Learned estimates of DFT results for materials that may not exist (not simulated directly).

When AgAlTeSe in Cc is calculated with ML-r2SCAN+rVV10, the direction-averaged phonon thermal conductivity of the isotopically pure crystal at 300 K from the Boltzmann transport equation with r2SCAN is 0.94 W m⁻¹ K⁻¹.